Learned estimates of DFT results for known or invented materials.

formula; symmetry; case; functional; remark; charge-state +2 formation energy (EF at the VB maximum) [eV]
MgP₂; P4₃2₁2; substitutional As impurity at the P site (AsP), in the growth that favours it most; ML-r²SCAN with HSE06 band edges; further charges may be stable; 0.74
Hg₃MgTe₄; P-43m; substitutional Co impurity at the Mg site (CoMg), in the growth that favours it most; ML-r²SCAN+rVV10 with HSE06 band edges; further charges may be stable; 0.87
Pb₅BaO₆; C2/m; vacancy on the Pb sublattice (VPb), in the growth that favours it most; ML-r²SCAN with HSE06 band edges; further charges may be stable; 1.55
AgBi2InS5; Cmc21; S vacancy, in the growth that favours it most; ML-r²SCAN with HSE06 band edges; further charges may be stable; -0.54
Ta₂HfO₇; Pa-3; interstitial O (Oᵢ), in the growth that favours it most; ML-r²SCAN with HSE06 band edges; further charges may be stable; 0.31
MgSiP2; I-42d; Si on P's site, in the growth that favours it most; ML-r²SCAN with HSE06 band edges; further charges may be stable; 1.36
Mg2V2O7; P-1; Ni on Mg's site, in the growth that favours it most; ML-r²SCAN with HSE06 band edges; further charges may be stable; -1.91
V₄Bi₆CdO₂₀; P-1; substitutional N impurity at the O site (N_{O}), in the growth that favours it most; ML-r²SCAN with HSE06 band edges; further charges may be stable; 0.45
CdZnCa₆Te₈; P31m; interstitial Te (Teᵢ), in the growth that favours it most; ML-r²SCAN+rVV10 with HSE06 band edges; further charges may be stable; 0.39
ZnMgTe₂; R3m; Te on the Mg site (TeMg), in the growth that favours it most; ML-r²SCAN+rVV10 with HSE06 band edges; further charges may be stable; 0.73
TaTiBO₆; P-42₁m; vacancy on the B sublattice (VB), in the growth that favours it most; ML-r²SCAN with HSE06 band edges; further charges may be stable; 2.60
Ga₂Ba₄O₇; P2₁/c; substitutional Dy impurity at the O site (DyO), in the growth that favours it most; ML-r²SCAN with HSE06 band edges; further charges may be stable; -2.58
AgGaSeS; Cc; Se vacancy, in the growth that favours it most; ML-r²SCAN+rVV10 with HSE06 band edges; further charges may be stable; 0.86
high-temperature WLa₂O₆; -; substitutional C impurity at the O site (CO), in the growth that favours it most; ML-r²SCAN with HSE06 band edges; further charges may be stable; -2.07
α-Li₂O; -; substitutional B impurity at the O site (BO), in the growth that favours it most; ML-r²SCAN with HSE06 band edges; further charges may be stable; 0.11
SnSeO; P3m1; vacancy on the Se sublattice (VSe), in the growth that favours it most; ML-r²SCAN+rVV10 with HSE06 band edges; further charges may be stable; -0.44
Cu2FeGeTe2Se2; Fmm2; Ge vacancy, in the growth that favours it most; ML-r²SCAN+rVV10 with HSE06 band edges; further charges may be stable; 1.82
Ga7BN8; Cm; C on N's site, in the growth that favours it most; ML-r²SCAN with HSE06 band edges; further charges may be stable; 1.36
Ga₂SrO₄; P2₁/c; substitutional C impurity at the O site (CO), in the growth that favours it most; ML-r²SCAN with HSE06 band edges; further charges may be stable; -1.39
KAg₃MnC₆N₆; Cmm2; vacancy on the Mn sublattice (VMn), in the growth that favours it most; ML-r²SCAN with HSE06 band edges; further charges may be stable; 1.59
Al₂Te₂Se; C222₁; interstitial Se (Seᵢ), in the growth that favours it most; ML-r²SCAN+rVV10 with HSE06 band edges; further charges may be stable; 1.10
Cu2CdSiTe4; I-42m; Si on Cu's site, in the growth that favours it most; ML-r²SCAN+rVV10 with HSE06 band edges; further charges may be stable; 1.58
Al₂SrTe₄; Fddd; vacancy on the Sr sublattice (VSr), in the growth that favours it most; ML-r²SCAN+rVV10 with HSE06 band edges; further charges may be stable; 1.52
indium oxide; C2/m; substitutional praseodymium impurity at the indium site, at the allowed chemical potentials that minimize its formation energy; ML-r²SCAN with HSE06 band edges; further charges may be stable; 0.43